ML estimates for possibly hypothetical materials:

compound  space group  method  gap slope with pressure [meV/GPa]
Al$_4$SnSb$_2$Se  I$\bar{4}$2m  ML-r²SCAN+rVV10  3
Zr$_3$Sb$_4$Ru$_3$O$_{18}$  Pmn2$_1$  ML-r²SCAN+rVV10  -5